Estimates for ideal, clean interfaces

- orthorhombic Ir2Si(100)/C15 HfMo2(110): ML-predicted r2SCAN+rVV10 ideal work of separation 5.96 J/m^2
- orthorhombic Cu3Sn(001)/orthorhombic CrB(111): ML-predicted r2SCAN+rVV10 ideal work of separation 2.21 J/m^2
- Be(0001)/Co-terminated CoSi(111) (FeSi type) stack: ML-predicted r2SCAN+rVV10 (remark: this method has passed no lab check, and failed one on pairs that react) ideal work of separation 2.92 J/m^2
- tetragonal PtS(001)/orthorhombic CsCuO(100): ML-predicted r2SCAN+rVV10 ideal work of separation 0.68 J/m^2